These calculated values have been blurred a little, so none is exact

When the Zr_Si-O_i pair in alpha-quartz SiO2 is calculated with approximate HSE06, the fixed-charge binding energy for Zr_Si(0) + O_i(+1) + h⁺ → Zr_Si–O_i(+2) is 1.34 eV.
When the Mg_Ga-S_O complex in beta-Ga2O3 [C2/m] is calculated with approximate HSE06, the binding energy (positive if they attract) (Mg_Ga(-1) + S_O(0) → Mg_Ga–S_O(-1)) is -0.06 eV.
When C on As's site next to a vacancy of Ga in zinc-blende GaAs is calculated with approximate HSE06 (remark: C_As–v_Ga(0) can rearrange into a lower defect; the host may rearrange around C_As–v_Ga(0); C_As–v_Ga can rearrange into a lower defect), the position of the 0/-1 level above the VBM is 0.51 eV.
When a complex of an Ag atom occupying a Zn site and substitutional Li on the Zn sublattice in B4 ZnO is calculated with approximate HSE06 (remark: a level of Li_Zn(0) may be missing; Li_Zn probably holds its hole too weakly here), the binding energy, neutral complex from neutral partners is 0.81 eV.